{"formula": "MoInZnO4", "sg": "No. 63", "xc": "ML-r2SCAN+U", "bulk modulus [GPa]": 168}
{"formula": "Mg6Mn5W2O20", "sg": "Fm-3m", "xc": "ML-r2SCAN+U", "bulk modulus [GPa]": 154}